Crystal	Symmetry	Functional	Effective mass of a hole (m*_h) [m_e]
monoclinic PuRh2K2S6	#12	ML-r2SCAN	5
triclinic Al2Ca2BaAs2O8F6	#2	ML-r2SCAN	8